Estimates, from a fitted model

Columns: ML-estimated average volume per atom [Å³ per atom]; ML-estimated CTE [10⁻⁶/K]
Zn3TlN2Br3 is 22, 16.8
LaCd6Sn3Cl21 is 26, 24.0
BaCeTe4 is 35, 16.8
Eu1.93Cd0.07Ru2O7 is 12.1, 6.9
Si2Ag3 is 16.8, 17.5
cubic ErGaCo2 (Fm-3m) is 15.5, 11.8
Sr2Sc(CuO2)3 is 13.0, 13.5
SmCr2CuO8 is 13.8, 8.1
K3Fe2S4 is 26, 24.1
GeH6CI3N1.8O1.2 is 18.0, 27.1
cubic SrP0.5Ir1.5 (Fd-3m) is 18.7, 9.9
LiCeAl2 is 21, 16.6
V4Ni9Br2O18 is 11.8, 10.9
Ca2.1Sr0.9MgSb2O9 is 12.6, 10.3
tetragonal HoAl2Co2 (I4/mmm) is 15.8, 10.8
orthorhombic K0.98Na0.02FeSO4F (Pna21) is 14.0, 16.0